* a-ScTaO4/GaN: ML-r2SCAN with hybrid band edges (remark: a learned potential made the glass; this method failed a lab check) conduction band offset (ScTaO4 relative to GaN) 1.59 eV
* a-Lu0.7Si0.3O1.65/single-layer WS2: ML-r2SCAN with hybrid band edges (remark: a learned potential made the glass; this method failed a lab check) conduction band offset (Lu0.7Si0.3O1.65 relative to WS2) 2.65 eV
* amorphous Sc0.8Hf0.2O0.97P0.42 on 4H-SiC: ML-r2SCAN with hybrid band edges (remark: a learned potential made the glass; this method failed a lab check) conduction band offset (Sc0.8Hf0.2O0.97P0.42 relative to 4H-SiC) 0.05 eV
* a-Hf2Lu2O7/InGaAs2: ML-r2SCAN with hybrid band edges (remark: a learned potential made the glass; this method failed a lab check) conduction band offset (Hf2Lu2O7 relative to InGaAs2) 2.89 eV
* a-Nb0.7Al0.3O2.2/GaSb: ML-r2SCAN with hybrid band edges (remark: a learned potential made the glass; this method failed a lab check) conduction band offset (Nb0.7Al0.3O2.2 relative to GaSb) 1.00 eV
* a-Al0.7Ho0.3O1.5/InSb: ML-r2SCAN with hybrid band edges (remark: a learned potential made the glass; this method failed a lab check; 4f levels left out) conduction band offset (Al0.7Ho0.3O1.5 relative to InSb) 3.34 eV
* a-Al0.6Ta0.4O1.9/single-layer WS2: ML-r2SCAN with hybrid band edges (remark: a learned potential made the glass; this method failed a lab check) conduction band offset (Al0.6Ta0.4O1.9 relative to WS2) 1.29 eV
* a-La0.6Ho0.4S1.5/Si: ML-r2SCAN with hybrid band edges (remark: a learned potential made the glass; this method failed a lab check; 4f levels left out) conduction band offset (La0.6Ho0.4S1.5 relative to Si) 1.18 eV
* a-Ta0.8Nd0.2O2.3/single-layer MoS2: ML-r2SCAN with hybrid band edges (remark: a learned potential made the glass; this method failed a lab check; 4f levels left out) conduction band offset (Ta0.8Nd0.2O2.3 relative to MoS2) 1.57 eV
* a-Si2Sm2O7/InGaAs2: ML-r2SCAN with hybrid band edges (remark: a learned potential made the glass; this method failed a lab check; 4f levels left out) conduction band offset (Si2Sm2O7 relative to InGaAs2) 3.50 eV
* amorphous La0.9In0.1O1.5 on GaN: ML-r2SCAN with hybrid band edges (remark: a learned potential made the glass; this method failed a lab check) conduction band offset (La0.9In0.1O1.5 relative to GaN) 1.24 eV
* a-Ga0.8Ta0.2O1.03N0.44/4H-SiC: ML-r2SCAN with hybrid band edges (remark: a learned potential made the glass; this method failed a lab check) conduction band offset (Ga0.8Ta0.2O1.03N0.44 relative to 4H-SiC) -0.55 eV
* a-Ba2Ta2O7/Ga2AsP: ML-r2SCAN with hybrid band edges (remark: a learned potential made the glass; this method failed a lab check) conduction band offset (Ba2Ta2O7 relative to Ga2AsP) 1.51 eV
* amorphous Y1O1.09As0.27 on InAs: ML-r2SCAN with hybrid band edges (remark: a learned potential made the glass; this method failed a lab check) conduction band offset (Y1O1.09As0.27 relative to InAs) 2.62 eV
* a-Sm0.9Al0.1O1.5/4H-SiC: ML-r2SCAN with hybrid band edges (remark: a learned potential made the glass; this method failed a lab check; 4f levels left out) conduction band offset (Sm0.9Al0.1O1.5 relative to 4H-SiC) -0.08 eV
* amorphous Al0.6La0.4O1.5 on InGaAs2: ML-r2SCAN with hybrid band edges (remark: a learned potential made the glass; this method failed a lab check) conduction band offset (Al0.6La0.4O1.5 relative to InGaAs2) 3.05 eV
* amorphous Zn0.7Ti0.3O1.11N0.12 on Ge: ML-r2SCAN with hybrid band edges (remark: a learned potential made the glass; this method failed a lab check) conduction band offset (Zn0.7Ti0.3O1.11N0.12 relative to Ge) 1.30 eV
* a-Al0.5Ga0.5O0.91N0.39/Si3Ge: ML-r2SCAN with hybrid band edges (remark: a learned potential made the glass; this method failed a lab check) conduction band offset (Al0.5Ga0.5O0.91N0.39 relative to Si3Ge) 0.42 eV
* amorphous Ta0.5Dy0.5O1.71N0.19 on 4H-SiC: ML-r2SCAN with hybrid band edges (remark: a learned potential made the glass; this method failed a lab check; 4f levels left out) conduction band offset (Ta0.5Dy0.5O1.71N0.19 relative to 4H-SiC) 0.08 eV
* amorphous Al0.7B0.3O0.91N0.39 on InAs: ML-r2SCAN with hybrid band edges (remark: a learned potential made the glass; this method failed a lab check) conduction band offset (Al0.7B0.3O0.91N0.39 relative to InAs) 3.82 eV
* a-Zr0.6Ta0.4O2.2/Si: ML-r2SCAN with hybrid band edges (remark: a learned potential made the glass; this method failed a lab check) conduction band offset (Zr0.6Ta0.4O2.2 relative to Si) 0.86 eV
* a-Ba2Ta2O7/3C-SiC: ML-r2SCAN with hybrid band edges (remark: a learned potential made the glass; this method failed a lab check) conduction band offset (Ba2Ta2O7 relative to 3C-SiC) 2.51 eV
* a-Sc0.6Zr0.4O1.7/GaN: ML-r2SCAN with hybrid band edges (remark: a learned potential made the glass; this method failed a lab check) conduction band offset (Sc0.6Zr0.4O1.7 relative to GaN) 1.56 eV
* a-Mg0.6La0.4O1.2/InGaAs2: ML-r2SCAN with hybrid band edges (remark: a learned potential made the glass; this method failed a lab check) conduction band offset (Mg0.6La0.4O1.2 relative to InGaAs2) 2.64 eV